V₂TiC₄ [Immm] | ML-r2SCAN | B/G ratio: 1.4
IrLa₂Ge₃ [Cm] | ML-r2SCAN | B/G ratio: 2.4
Pt₁₁BiNiCo₃ [Cmcm] | ML-r2SCAN | B/G ratio: 2.9
Ni2Rh4IrPt [P4/mmm] | ML-r2SCAN | B/G ratio: 2.0
C₄H₇SrN₃O₆Re [P1̄] | ML-r2SCAN+rVV10 | B/G ratio: 2.4
potassium hexafluoroarsenate (KAsF₆) [R3̄] | ML-r2SCAN | B/G ratio: 1.7
GaNiSi [P4/nmm] | ML-r2SCAN | B/G ratio: 2.7
NbCoRhIr [Pmmm] | ML-r2SCAN | B/G ratio: 1.8
IrLaGeSb [Cmcm] | ML-r2SCAN | B/G ratio: 2.5
Be₂ZnTe₂Se [Cmc2₁] | ML-r2SCAN+rVV10 | B/G ratio: 1.6
Ag₂CaC₂O₆ [R3̄] | ML-r2SCAN | B/G ratio: 4.4
Ni₄HfBi₂As₄ [Pm] | ML-r2SCAN | B/G ratio: 2.5
FZn₂Al₅ [Immm] | ML-r2SCAN | B/G ratio: 3.1
GaLi₂H₃P₄O₁₄ [P2₁/c] | ML-r2SCAN | B/G ratio: 1.5
ZnIr₃Sc₂ [P3̄m1] | ML-r2SCAN | B/G ratio: 2.4
RhLaCd₃O₆ [P2₁2₁2₁] | ML-r2SCAN | B/G ratio: 3.8
AlSiC2N4O12F7 [P-3m1] | ML-r2SCAN | B/G ratio: 1.9
Sn6Ge2Mo5Se10S12 [Pnma] | ML-r2SCAN+rVV10 | B/G ratio: 1.5
Ru₄GdSi₄ [R3m] | ML-r2SCAN | B/G ratio: 2.2
PdAuCr2 [P-3m1] | ML-r2SCAN | B/G ratio: 2.9
Sr3InAu4 [P4/mmm] | ML-r2SCAN | B/G ratio: 2.9
Bi₃GaPd₄Sr₂ [P4̄m2] | ML-r2SCAN | B/G ratio: 4.8
ordered Zn₀.₈Cd₀.₂S [P3m1] | ML-r2SCAN | B/G ratio: 2.5
YRh4Zn [Cmmm] | ML-r2SCAN | B/G ratio: 2.5